These calculated values have been blurred a little, so none is exact

- 4H-SiC, complex of an As_Si substitution and a vacant Si site: approximate HSE06 (remark: As_Si–v_Si can rearrange into a lower defect; v_Si(-4) may not be converged; v_Si can rearrange into a lower defect) binding energy associated with As_Si(+1) + v_Si(-4) → As_Si–v_Si(-3) 2.07 eV
- zinc-blende GaAs (space group F-43m), complex of substitutional C on the As sublattice and Si on the Ga site: approximate HSE06 neutral binding energy 2.13 eV
- c-BN, O_N-Si_B complex: approximate HSE06 complex binding energy for total charge +2 -1.22 eV
- zinc-blende GaP (space group F-43m), Zn substituting for Ga next to the Zn_Ga substitutional defect: approximate HSE06 complex binding energy with E_F at mid-gap -0.67 eV
- β-Ga2O3, extra H atom between lattice sites and a single Zr atom replacing Ga side by side: approximate HSE06 fixed-charge binding energy (q = +2) -0.38 eV
- monoclinic HfO2 (space group P21/c), nearest-neighbour configuration of Ba on the Hf sublattice and one Sc atom in place of a host Hf atom: approximate HSE06 (remark: the host may rearrange around Ba_Hf–Sc_Hf(0); the host may rearrange around Ba_Hf(0)) binding energy with pair and constituents neutral 1.65 eV
- α-Al2O3, Ca_Al substitutional defect with substitutional Ca on the Al site as its nearest neighbour: approximate HSE06 binding energy of the -1 complex 0.36 eV
- monoclinic ZrO2 (space group P21/c), interstitial O atom in the first coordination shell of interstitial O: approximate HSE06 (remark: O_i–O_i(0) is lower with its parts further apart) binding energy in the neutral charge state -0.01 eV
- bulk 2H-WSe2, hydrogen atom at an interstitial site beside a V_Se vacancy: approximate HSE06 fixed-charge binding energy for v_Se(-1) + H_i(0) → v_Se–H_i(-1) 1.81 eV
- Hf0.5Zr0.5O2 in hafnia's polar orthorhombic form, with Hf and Zr in alternate (001) planes, V_O defect and W on the Hf sublattice side by side: approximate HSE06 binding energy with pair and constituents neutral 1.02 eV
- wurtzite GaN, Sn in place of one Ga atom paired with the Ga vacancy: approximate HSE06 pair binding energy at total charge -2 1.71 eV
- bulk 2H-MoS2, P replacing a S atom next to a vacancy on the S site: approximate HSE06 binding energy in the neutral charge state -0.41 eV
- diamond, Sn_C-C_i complex: approximate HSE06 (remark: Sn_C–C_i(+1) may not be converged) fixed-charge binding energy for Sn_C(0) + C_i(+1) → Sn_C–C_i(+1) 2.14 eV
- germanium, Sb_Ge-H_i complex: approximate HSE06 binding energy (positive if they attract) (Sb_Ge(+1) + H_i(-1) → Sb_Ge–H_i(0)) 0.72 eV
- wurtzite AlN, Hf substituting for Al next to Zn at an Al site: approximate HSE06 binding energy, neutral complex from neutral partners 4.56 eV